Machine-learning estimates, not calculations

According to ML-predicted r2SCAN+rVV10, 4H SiC(10-10) grown on antifluorite K2S(111) has a work of separation of 0.75 J/m².
At the ML-predicted r2SCAN+rVV10 level, orthorhombic YGe(001) grown on trigonal SrSb2O6(10-12) (remark: this method failed a lab check: work of separation) shows a work of separation of 2.22 J/m².
At the ML-predicted r2SCAN+rVV10 level, W(110) on NiGe(210) (MnP structure) (remark: this method has passed no lab check, and failed one on pairs that react) shows a work of separation of 3.61 J/m².
At the ML-predicted r2SCAN+rVV10 level, MoSi2-type TaNi2(112) grown on monoclinic TiO(20-1) shows a work of separation of 3.21 J/m².
At the ML-predicted r2SCAN+rVV10 level, bcc V(100) grown on orthorhombic SrCaGe(100) (remark: this method failed a lab check: work of separation) shows a work of separation of 1.34 J/m².
According to ML-predicted r2SCAN+rVV10, orthorhombic SrRuO3(010) grown on rhombohedral NaInS2(10-14) (remark: this method failed a lab check: work of separation) has a work of separation of 1.74 J/m².
At the ML-predicted r2SCAN+rVV10 level, layered LiNbO2(0001) grown on cubic RbI(110) shows a work of separation of 0.42 J/m².
At the ML-predicted r2SCAN+rVV10 level, Ni(111)/MoB2(01−12) (rhombohedral MoB2 structure) (remark: this method has passed no lab check, and failed one on pairs that react) shows a work of separation of 3.88 J/m².
At the ML-predicted r2SCAN+rVV10 level, bcc Na(111) grown on cubic YPd3(111) shows a work of separation of 1.51 J/m².
According to ML-predicted r2SCAN+rVV10, hexagonal WS2(0001) grown on defect chalcopyrite ZnAl2Se4(100) has a work of separation of 0.18 J/m².
According to ML-predicted r2SCAN+rVV10, body-centered tetragonal In(101) grown on β-Ag2MoO4(111) (remark: this method failed a lab check: work of separation) has a work of separation of 0.88 J/m².
At the ML-predicted r2SCAN+rVV10 level, Au(111)/RhSi(110) (FeSi structure) (remark: this method has passed no lab check, and failed one on pairs that react) shows a work of separation of 2.5 J/m².
According to ML-predicted r2SCAN+rVV10, trigonal Ag2F(10-10) grown on orthorhombic IrSi(011) has a work of separation of 2.49 J/m².
According to ML-predicted r2SCAN+rVV10, hexagonal Ru(0001) grown on hexagonal FeSn(10-10) has a work of separation of 3.22 J/m².
At the ML-predicted r2SCAN+rVV10 level, cubic Ca(100) grown on orthorhombic SrHfO3(101) (remark: this method failed a lab check: work of separation) shows a work of separation of 1.76 J/m².
At the ML-predicted r2SCAN+rVV10 level, orthorhombic Pd2B(101) grown on cubic FeNi3(110) shows a work of separation of 3.7 J/m².